Surrogate-model predictions for real and hypothetical materials.

[ML-r2SCAN] Y2Pt6Ge(01-13) [P-3m1, no. 164]: surface formation energy = 1.39 J/m²
[ML-r2SCAN+U and HSE06] strontium manganite [C2/c, no. 15]: optical dielectric constant = 4.88
[ML-r2SCAN] NiAs2/Si (001) stack: interface energy per unit area = 0.81 J/m²
[ML-r2SCAN+rVV10 with HSE06 band edges] Pb2Ti3O8 [C2/m, no. 12], N_O center, in the growth that favours it most (remark: further charges may be stable): defect formation energy E^f for a mid-gap Fermi level = 1.79 eV
[ML-r2SCAN+rVV10 with HSE06 band edges] Ni (111)/La2O3 (0001): Schottky barrier to the conduction band = 2.14 eV
[ML-r2SCAN with HSE06 band edges] Sc4C3 [I-43d, no. 220], Pa_Sc center (remark: further charges may be stable): charge-state transition level (0/-) referenced to the VBM = 0.95 eV
[ML-r2SCAN+rVV10] InSe (0001) [P63/mmc] with a cubic ZnSe (110) overlayer (remark: this method failed a lab check): W_sep = 0.21 J/m²
[ML-r2SCAN with HSE06 band edges] trigonal potassium fluorogermanate, S_F center (remark: further charges may be stable): charge-state transition level (0/-) referenced to the VBM = 5.58 eV